These calculated values have been blurred a little, so none is exact.

Note on I4/mmm Pt₂Si (101) covered by R3̄m Ti₅Al₂C₃ (0001): work of separation with approximate r2SCAN+rVV10 is 4.44 J/m².
With exchange and correlation described by approximate r2SCAN meta-GGA, the metastable transition level above valence band (+2/+1) for Cl on Se's site next to In on Zn's site in zinc-blende ZnSe (F-43m) is 1.75 eV.
According to approximate r2SCAN with hybrid band edges, the hole barrier for a-ZrO₂ in contact with GaN (remark: a learned potential made the glass) equals about 0.97 eV.
What does approximate r2SCAN meta-GGA give for the free energy of segregation to grain boundaries of Ag with Sr in solid solution (800 K)? about -0.84 eV.
Question: For Fm-3m TmN(100) on Fm-3m Rb2TeCl6(100) (remark: 4f levels left out), what is the conduction offset (film less substrate) in approximate r2SCAN+rVV10 with HSE06 band edges? Answer: about 0.37 eV.
